# Values estimated by a neural network for known or invented materials (not simulated directly)

At the ML-r2SCAN meta-GGA level, Mg3Y4C in P4/mmm, No. 123 shows a Poisson ratio (ν) of 0.24. According to ML-r2SCAN+rVV10, BeSi2HgTe3S3 in P1, No. 1 has a Poisson ratio (ν) of 0.25. According to ML-r2SCAN+rVV10, GeIn2Se5 in P2/m, No. 10 has a Poisson ratio (ν) of 0.28. According to ML-r2SCAN meta-GGA, Ga2MgSi2 in P-3m1, No. 164 has a Poisson ratio (ν) of 0.36. At the ML-r2SCAN meta-GGA level, Sn2Ti4Ba in P42/mnm, No. 136 shows a Poisson ratio (ν) of 0.27. According to ML-r2SCAN meta-GGA, AlGaZn2Ba in I4mm, No. 107 has a Poisson ratio (ν) of 0.24. At the ML-r2SCAN meta-GGA level, Au2V13Sc3C12 in P2/m, No. 10 shows a Poisson ratio (ν) of 0.26. According to ML-r2SCAN meta-GGA, HfNbTc2 in P4/mmm has a Poisson ratio (ν) of 0.30. According to ML-r2SCAN meta-GGA, Sn7Ni24Nb12Ge in Pmm2, No. 25 has a Poisson ratio (ν) of 0.34. According to ML-r2SCAN meta-GGA, FeSiNi5Sb in P42/mcm, No. 132 has a Poisson ratio (ν) of 0.33. At the ML-r2SCAN+rVV10 level, MgSb in Fm-3m shows a Poisson ratio (ν) of 0.36. According to ML-r2SCAN+U, SnCo3O8 in P63mc, No. 186 has a Poisson ratio (ν) of 0.29.